Estimates from a network trained on simulations for real and hypothetical materials (not calculations):

Pa-3 RuSe2(100) on R-3m NaYS2(0001) was studied in ML-r2SCAN+rVV10 with HSE06 band edges, where its valence offset (film less substrate) equals -0.83 eV.

Lu2O3(110) with an InTaO4(110) overlayer was studied in ML-r2SCAN+rVV10 with HSE06 band edges, where its valence offset (film less substrate) equals -0.48 eV.

Within ML-r2SCAN+rVV10 with HSE06 band edges, I-42m NiSi3P4(102) on Cmcm InVO4(001) is found to have a valence offset (film less substrate) of 3.22 eV.

SiSe2(010) with a Ba2ZrS4(001) overlayer was studied in ML-r2SCAN+rVV10 with HSE06 band edges, where its valence offset (film less substrate) equals 1.30 eV.

BaF2(110) with a RbSmSe2(10-14) overlayer was studied in ML-r2SCAN+rVV10 with HSE06 band edges (remark: 4f levels left out), where its valence offset (film less substrate) equals 5.07 eV.

BaB2O4(11-20) with an AlGaN2(010) [wurtzite (10-10)] overlayer was studied in ML-r2SCAN+rVV10 with HSE06 band edges, where its valence offset (film less substrate) equals 1.75 eV.

monoclinic BiVO4(010) with a NaI(110) overlayer was studied in ML-r2SCAN+rVV10 with HSE06 band edges, where its valence offset (film less substrate) equals 1.23 eV.

Within ML-r2SCAN+rVV10 with HSE06 band edges, Pnnm RuP2(010) on I4/mcm Ba3SiO5(112) is found to have a valence offset (film less substrate) of -0.41 eV.

Within ML-r2SCAN+rVV10 with HSE06 band edges, Pnma YCuS2(100) on Ibam SiS2(010) is found to have a valence offset (film less substrate) of 1.16 eV.

Within ML-r2SCAN+rVV10 with HSE06 band edges, trigonal Si3N4(10-10) with a LiF(100) overlayer, fit 2 is found to have a valence offset (film less substrate) of -4.28 eV.

Within ML-r2SCAN+rVV10 with HSE06 band edges, InGaAs2(100) [zincblende (110)] with a Bi2GeO5(100) overlayer is found to have a valence offset (film less substrate) of -2.71 eV.

Within ML-r2SCAN+rVV10 with HSE06 band edges, ZnTe(100) with a ThCl4(100) overlayer, fit 2 is found to have a valence offset (film less substrate) of -3.61 eV.

Pnma K2SO4(001) on Fm-3m MgO(100), fit 2 was studied in ML-r2SCAN+rVV10 with HSE06 band edges, where its valence offset (film less substrate) equals -1.61 eV.

Within ML-r2SCAN+rVV10 with HSE06 band edges, CdP2(100) with a MgF2(100) overlayer is found to have a valence offset (film less substrate) of -6.15 eV.

orthorhombic SrZrO3(001) with a ZnSnAs2(101) overlayer was studied in ML-r2SCAN+rVV10 with HSE06 band edges, where its valence offset (film less substrate) equals 3.32 eV.

Within ML-r2SCAN+rVV10 with HSE06 band edges, R-3m KErS2(0001) on Fd-3m C(110) (remark: 4f levels left out) is found to have a valence offset (film less substrate) of 1.74 eV.

CuGaS2(110) with an IrF3(10-14) overlayer was studied in ML-r2SCAN+rVV10 with HSE06 band edges, where its valence offset (film less substrate) equals 0.03 eV.

Aea2 Si2CN4(100) on P-3m1 Mg3Sb2(10-11) was studied in ML-r2SCAN+rVV10 with HSE06 band edges, where its valence offset (film less substrate) equals -2.87 eV.

Within ML-r2SCAN+rVV10 with HSE06 band edges, Pnnm CaBr2(100) on I-42d CdSiAs2(110) is found to have a valence offset (film less substrate) of -2.50 eV.

Within ML-r2SCAN+rVV10 with HSE06 band edges, BaZrO3(110) with a BAs(110) overlayer is found to have a valence offset (film less substrate) of 3.73 eV.

Within ML-r2SCAN+rVV10 with HSE06 band edges, GaS(0001) with a Sr3As4(010) overlayer is found to have a valence offset (film less substrate) of 1.79 eV.

Ca2NF(10-14) [R-3m] with a Bi2TeO5(100) overlayer was studied in ML-r2SCAN+rVV10 with HSE06 band edges, where its valence offset (film less substrate) equals -1.40 eV.

Within ML-r2SCAN+rVV10 with HSE06 band edges, GaSb(100) with a P(010) overlayer is found to have a valence offset (film less substrate) of -0.19 eV.

Within ML-r2SCAN+rVV10 with HSE06 band edges, R-3m NaHoS2(0001) on Fm-3m PbS(110) (remark: 4f levels left out) is found to have a valence offset (film less substrate) of -0.92 eV.

P42/mbc PdSe(100) on R3m GeTe(11-20), fit 2 was studied in ML-r2SCAN+rVV10 with HSE06 band edges, where its valence offset (film less substrate) equals -0.73 eV.

SrTiO3(100) with a KMgH3(110) overlayer, fit 2 was studied in ML-r2SCAN+rVV10 with HSE06 band edges, where its valence offset (film less substrate) equals 0.96 eV.

Within ML-r2SCAN+rVV10 with HSE06 band edges, AlWO4(20-1) with a KI(100) overlayer is found to have a valence offset (film less substrate) of 0.90 eV.

SnTe(100) with an AlO2H(100) overlayer was studied in ML-r2SCAN+rVV10 with HSE06 band edges, where its valence offset (film less substrate) equals -4.04 eV.

C2/c SrSiO3(10-1) on Fm-3m Rb2TeCl6(100), fit 3 was studied in ML-r2SCAN+rVV10 with HSE06 band edges, where its valence offset (film less substrate) equals -1.37 eV.

Within ML-r2SCAN+rVV10 with HSE06 band edges, rhombohedral MoS2(0001) with a BiOF(001) overlayer is found to have a valence offset (film less substrate) of -1.84 eV.

Within ML-r2SCAN+rVV10 with HSE06 band edges, CuInS2(101) with a Ba3V2O8(01-12) overlayer is found to have a valence offset (film less substrate) of -2.77 eV.

Within ML-r2SCAN+rVV10 with HSE06 band edges, CaCd2As2(0001) with a BaCu2Se2(101) overlayer is found to have a valence offset (film less substrate) of -0.38 eV.